Surrogate-model predictions for materials that may not exist (not first-principles results):

Calculations on Ir2O7Si2 [P-1, triclinic] with ML-r²SCAN yield a mean acoustic wave velocity of 3.50 km s⁻¹.
Calculations on CuSn4Ta [Amm2, orthorhombic] with ML-r²SCAN yield a mean acoustic wave velocity of 2.37 km s⁻¹.
Calculations on La23Sn2Ti3 [P1, triclinic] with ML-r²SCAN yield a mean acoustic wave velocity of 1.79 km s⁻¹.
With ML-r²SCAN, we obtain for In5O5Br [Pmn21] a mean acoustic wave velocity of 2.36 km s⁻¹.